Cs2MnF6 (cesium hexafluoromanganate(IV)) (Fm-3m) by ML-r²SCAN+U and HSE06 -> electronic dielectric constant 2.18
amorphous Ge25Sb22Te26Se27 by ML-r²SCAN with HSE06's shift (remark: a learned potential made the glass; this method failed a lab check) -> predicted Tauc band gap 0.71 eV
Li(110) on top of W2C(111) (ζ-Fe2N type) by ML-r²SCAN+rVV10 (remark: this method failed a lab check) -> reversible work per unit area to separate the interface into two free surfaces 2.49 J/m2
TiGa3Mo11C9 (Imm2) by ML-DFT-r2SCAN -> elastic shear modulus 152 GPa
ScAl3Si2Ni9Ir2 (I4/mmm), neutral Sc-site vacancy, under scandium-rich conditions by ML-DFT-r2SCAN -> defect formation energy 3.07 eV
a-HfSiO4 with a crystalline Pd3Os overlayer by ML-DFT-r2SCAN (remark: a learned potential made the glass) -> work of adhesion Wad for rigid separation 0.82 J/m2
Mg(0001) on top of LiGaO2(100) (β-NaFeO2 type) by ML-r²SCAN+rVV10 (remark: this method failed a lab check) -> reversible work per unit area to separate the interface into two free surfaces 1.84 J/m2
WNb5Se6S6 (R3m) by ML-r²SCAN+rVV10 (remark: without LO-TO splitting) -> maximum zone-center phonon frequency (no LO-TO splitting) 395 cm⁻¹
Cr2ZnGe (Fm-3m), Ge and Zn on each other's sites, charge: 0 by ML-DFT-r2SCAN -> energy required to interchange two atoms on nearby lattice sites 0.25 eV
Tl2P·5H2O (Cmcm), (112) surface plane by ML-r²SCAN+rVV10 -> ionisation energy 5.31 eV
Pt9Ni9Fe2Hf4 (P4/mmm) by ML-DFT-r2SCAN -> enthalpy of formation -0.63 eV/atom
amorphous Ni31Zr50Fe10P9 by ML-DFT-r2SCAN (remark: a learned potential made the glass) -> mass density (ρ) 7.15 g/cm³